Surrogate-model predictions for known or invented materials (not simulated directly)

| Crystal | Symmetry | Case | Theory | Remark | Result |
|---|---|---|---|---|---|
| Y2HgS4 | Fd-3m, no. 227 | - | ML-DFT (r2SCAN) | - | static ε_r 18.5 |
| KBH4 | P42/nmc, no. 137 | H vacancy (VH) | ML-r2SCAN with HSE06 band edges | further charges may be stable | (+1/0) donor level above the valence band 3.49 eV |